Machine-learning estimates, not calculations

{"compound": "HgIn(10-14)/TbTe(100)", "method": "ML-estimated r2SCAN+rVV10", "work of separation W_sep [J/m^2]": 1.01}
{"compound": "TiRu(100)/Ni3Si(100)", "method": "ML-estimated r2SCAN+rVV10", "work of separation W_sep [J/m^2]": 5.04}